Neural-network predictions for real and hypothetical materials (not simulated directly):

BaSbO3 (R3) | ML-r²SCAN | bulk modulus 74 GPa
ScNi3Zr2 (Cmmm), (110) slab | an ML model of the study of adsorption in HSE06+D4 (starting from r2SCAN+rVV10's structures) | adsorption energy of H by HSE06+D4 -1.00 eV
Ba24TiMo7O48 (P1) | ML-r²SCAN | energy of formation -2.82 eV/atom
Ga(010) on MoB2(10−14) (rhombohedral MoB2 structure) | ML-r2SCAN+rVV10 (remark: this method failed a lab check) | work of separation 2.53 J/m²
RaSi(PO4)2 (C2/m), Mn_Si, defect formation energy minimized over growth conditions | ML-r2SCAN with HSE06 band edges (remark: further charges may be stable) | formation energy with Fermi level in mid gap -0.15 eV
Ce4Sc3SbO12 (P-1) | ML-r2SCAN+D4 | energy of formation -3.54 eV/atom
HfFe4B (P6/mmm) | ML-r²SCAN | phonon-limited resistivity at 300 K 31.7 μΩ cm
Ba0.5Pb0.5TiO3/LaAl0.75Sc0.25O3 interface, coherently strained to (001)-oriented SrGeO3 | an ML model of a dielectric-dependent hybrid + SOC (remark: this method failed a lab check) | electron barrier from the first layer into the second 2.50 eV